Estimated by a model fitted to DFT

| Compound | Space group | Case | Functional | Result |
|---|---|---|---|---|
| monoclinic ZrO2 | P21/c | Cl on the O sublattice and Fe substituting for Zr side by side | ML-predicted HSE06 | binding energy (positive if they attract) (Fermi level at mid-gap) 0.96 eV |
| 4H-carborundum | #186 | vanadium incorporated on the silicon sublattice paired with vanadium incorporated on the silicon sublattice | ML-HSE06 | E_bind (isolated defects minus complex) for neutral pair from neutral constituents 0.48 eV |
| monoclinic HfO2 | - | nearest-neighbor pair of a sodium atom at an interstitial site and the hafnium vacancy | surrogate HSE06 | fixed-charge binding energy (q = +1) 1.93 eV |
| bulk hexagonal BN | - | Ti on B's site next to a vacancy of B | ML-predicted HSE06 | neutral binding energy 4.37 eV |
| crystalline InGaZnO4, with Ga and Zn ordered in rows | - | Cd substituting for In paired with Nb at an In site | ML-HSE06 | binding energy (positive if they attract) (between neutral defects) 3.23 eV |
| ZB GaAs | - | interstitial Cr next to interstitial O | surrogate HSE06 | stabilization energy of the pair in Cr_i(+2) + O_i(0) → Cr_i–O_i(+2) 0.42 eV |
| HfZrO4 | Pc | nearest-neighbour configuration of the Be_Zr substitutional defect and the Ca-on-Hf substitution, an ordered alloy | ML-estimated HSE06 | binding energy (positive if they attract) (Be_Zr(-2) + Ca_Hf(-2) → Be_Zr–Ca_Hf(-4)) -0.28 eV |
| β-Si3N4 | - | Mn_Si-Y_Si complex | ML-estimated HSE06 | pair binding energy for a Fermi level at the conduction band's bottom -1.06 eV |
| α-quartz GeO2 | - | Be on Ge's site next to Na on Ge's site | ML-estimated HSE06 | energy gain upon Be_Ge(-2) + Na_Ge(-3) → Be_Ge–Na_Ge(-5) -2.63 eV |
| zincite (ZnO) | - | B_Zn-Ge_Zn complex | surrogate HSE06 | binding energy (positive if they attract) (B_Zn(+1) + Ge_Zn(+2) → B_Zn–Ge_Zn(+3)) -0.69 eV |
| 3C-GaP | - | Cu_i interstitial paired with interstitial nitrogen | ML-estimated HSE06 | binding energy of the pair in charge state 0 1.17 eV |
| wurtzite GaN | - | Ca on Ga's site next to interstitial K | estimated HSE06 | binding energy (positive if they attract) (Ca_Ga(-1) + K_i(+1) → Ca_Ga–K_i(0)) 0.64 eV |